Surrogate-model predictions

Compound & Method & Remark & Result \\
\hline
trigonal IrGe4(10-10)/orthorhombic Ag3Sn(100) interface & ML-predicted r²SCAN+rVV10 & - & ideal work of separation (W_sep) 1.6 J m⁻² \\
cubic TiW(111) [bcc (111)]/cubic K2PtCl6(111) interface & ML-predicted r²SCAN+rVV10 & this method failed a lab check: work of separation & ideal work of separation (W_sep) 1.9 J m⁻² \\
D03 LaMg3(110)/orthorhombic Rb2S3(100) interface & ML-predicted r²SCAN+rVV10 & this method failed a lab check: work of separation & ideal work of separation (W_sep) 1.8 J m⁻² \\
Ni(001) on ZrSi(210) (FeB structure) & ML-predicted r²SCAN+rVV10 & this method has passed no lab check, and failed one on pairs that react & separation work 4 J m⁻² \\
Ca(001) on top of ReB2(10−10) & ML-predicted r²SCAN+rVV10 & this method has passed no lab check, and failed one on pairs that react & separation work 2.9 J m⁻² \\
fcc Pd(100)/α-Ta(110) interface & ML-predicted r²SCAN+rVV10 & - & ideal work of separation (W_sep) 5.8 J m⁻² \\
α-MoB(001)/bcc Na(100) interface & ML-predicted r²SCAN+rVV10 & - & ideal work of separation (W_sep) 1.3 J m⁻² \\
cubic ZrN(100)/B2 HoRh(110) interface & ML-predicted r²SCAN+rVV10 & - & ideal work of separation (W_sep) 2.3 J m⁻² \\
hexagonal ZnS(10-10)/tetragonal Dy2O2Te(101) interface & ML-predicted r²SCAN+rVV10 & - & ideal work of separation (W_sep) 0.9 J m⁻² \\
cubic Nb3Ge(110)/CsCl-type HoHg(100) interface & ML-predicted r²SCAN+rVV10 & - & ideal work of separation (W_sep) 3.3 J m⁻² \\
Pnma LaRhO3(110) on Fm-3m CaS(100) & ML-predicted r²SCAN+rVV10 & - & ideal work of separation (W_sep) 1.1 J m⁻² \\
cubic CoGa(110)/cubic KZnF3(100) interface & ML-predicted r²SCAN+rVV10 & this method failed a lab check: work of separation & ideal work of separation (W_sep) 0.9 J m⁻² \\
P63/mmc VP(10-10) on Immm V3B4(110) & ML-predicted r²SCAN+rVV10 & - & ideal work of separation (W_sep) 3 J m⁻² \\
K(110) on top of YSi(010) & ML-predicted r²SCAN+rVV10 & this method has passed no lab check, and failed one on pairs that react & separation work 0.6 J m⁻² \\
monoclinic TaSe3(001)/L21 Co2MnAl(110) interface & ML-predicted r²SCAN+rVV10 & - & ideal work of separation (W_sep) 1.6 J m⁻² \\
rhombohedral NiS(11-20)/orthorhombic ZnGeN2(010) interface & ML-predicted r²SCAN+rVV10 & this method failed a lab check: work of separation & ideal work of separation (W_sep) 1.5 J m⁻² \\
marcasite-type CuSe2(101)/hexagonal C(0001) interface & ML-predicted r²SCAN+rVV10 & - & ideal work of separation (W_sep) 0.3 J m⁻² \\
I4/mmm In(001) on P63/mmc YCuO2(10-10) & ML-predicted r²SCAN+rVV10 & this method failed a lab check: work of separation & ideal work of separation (W_sep) 0.7 J m⁻² \\
tetragonal Mo5Ge3(110)/hcp Os(10-11) interface & ML-predicted r²SCAN+rVV10 & - & ideal work of separation (W_sep) 5.6 J m⁻² \\
D022 NbGa3(001)/monoclinic Cu2SnS3(010) interface & ML-predicted r²SCAN+rVV10 & this method failed a lab check: work of separation & ideal work of separation (W_sep) 1.5 J m⁻² \\
orthorhombic LaOS(111)/rhombohedral KLaTe2(0001) interface & ML-predicted r²SCAN+rVV10 & - & ideal work of separation (W_sep) 0.6 J m⁻² \\
cubic TbHg(100)/orthorhombic TiSi(110) interface & ML-predicted r²SCAN+rVV10 & - & ideal work of separation (W_sep) 2.8 J m⁻² \\
tetragonal TaP(101)/cubic CaS(100) interface & ML-predicted r²SCAN+rVV10 & this method failed a lab check: work of separation & ideal work of separation (W_sep) 0.6 J m⁻² \\
cubic CoAl(110)/Cu3Au-type PaIr3(100) interface & ML-predicted r²SCAN+rVV10 & - & ideal work of separation (W_sep) 4.7 J m⁻² \\